Predictions of a model fitted to DFT for known or invented materials

crystal & space group & system & theory & result \\
\hline
monoclinic Hf7O15Rb2 & C2/m & temperature: 300 & ML-r2SCAN & average lattice thermal conductivity κ_L at 300 K without isotope scattering (Boltzmann transport equation, r2SCAN) 4.0 W/m·K \\
rhombohedral LiS2Y & R-3m & 300 K & ML-r2SCAN & lattice thermal conductivity without isotope scattering 2.91 W/m·K \\
LiGaSe2 & I-42d & - & ML-r2SCAN & average lattice thermal conductivity κ_L at 300 K without isotope scattering (Boltzmann transport equation, r2SCAN) 10.5 W/m·K \\
orthorhombic MoO3Sm & Cmcm & 300 K & ML-r²SCAN+U & lattice thermal conductivity without isotope scattering 9.1 W/m·K \\
hexagonal InO3Sc & P63/mmc & - & ML-r2SCAN & average lattice thermal conductivity κ_L at 300 K without isotope scattering (Boltzmann transport equation, r2SCAN) 16.3 W/m·K \\
tetragonal O11P2Sb2Zn & P4/mnc & 300 K & ML-r2SCAN & lattice thermal conductivity without isotope scattering 4.8 W/m·K \\
monoclinic Al2N4SiZn & P21 & 300 K & ML-r2SCAN & lattice thermal conductivity without isotope scattering 67 W/m·K \\
rhombohedral Ca4GeO6 & R-3c & 300 K & ML-r2SCAN & lattice thermal conductivity without isotope scattering 4.2 W/m·K \\
YTaO4 & P-4m2 & at 300 K & ML-r2SCAN & lattice thermal conductivity without isotope scattering 5.2 W/m·K \\
HgS2 & Pa-3 & at 300 K & ML-r2SCAN & lattice thermal conductivity without isotope scattering 1.01 W/m·K \\
rhombohedral AlLaO3 & R-3c & - & ML-r2SCAN & average lattice thermal conductivity κ_L at 300 K without isotope scattering (Boltzmann transport equation, r2SCAN) 9.5 W/m·K \\
rhombohedral ordered SrTe0.25Se0.75 & R3m & 300 K & ML-r²SCAN+rVV10 & lattice thermal conductivity without isotope scattering 2.59 W/m·K \\
rhombohedral AlFeLa2O6 & R3 & 300 K & ML-r²SCAN+U & lattice thermal conductivity without isotope scattering 3.9 W/m·K \\
orthorhombic In5P3S3 & Pmm2 & 300 K & ML-r²SCAN+rVV10 & lattice thermal conductivity without isotope scattering 6.3 W/m·K \\
triclinic Be3C2N13ScSn3Zn5 & P-1 & temperature: 300 & ML-r2SCAN & average lattice thermal conductivity κ_L at 300 K without isotope scattering (Boltzmann transport equation, r2SCAN) 7.6 W/m·K \\
tetragonal BeP4SiSnZn & I-4 & temperature: 300 & ML-r2SCAN & average lattice thermal conductivity κ_L at 300 K without isotope scattering (Boltzmann transport equation, r2SCAN) 34 W/m·K \\